Within ML-r²SCAN with spin–orbit coupling, RbPaGeO5 (C2/c) is found to have a valence spin splitting of 0.0 meV.